Estimates, from a fitted model

Columns: ML-estimated bulk modulus [GPa]; ML-estimated Young modulus [GPa]; ML-estimated thermal conductivity [W/(cm K)]; ML-estimated volume per atom V₀ [Å³ per atom]
Tb5Se7: 77 88 0.0225 24.3
Ba3GaO4Cl: 69 85 0.0154 19.29
Be3As2: 83 130 0.162 14.31
Cd(ZnN)2: 127 144 0.052 12.32
Co2SiH2O5: 87 101 0.0359 10.13
LiEuO2: 106 133 0.0483 12.55
B6Co: 224 352 0.325 7.26
LaAg0.084Cu0.756Sb2.04: 71 83 0.122 25.8
NdFeAsO0.9F0.1: 96 122 0.0318 16.96
Ni2Ti3N: 203 245 0.072 12.39
Ce2Gd2Al4Fe3Ge5: 90 135 0.0277 18.79
V2PtC: 255 295 0.239 11.76
HfZrTiP: 127 196 0.182 18.20
Pd2W3N: 346 336 0.187 13.29
OTa2: 271 313 0.174 13.70
EuZnS3: 65 71 0.0194 21.4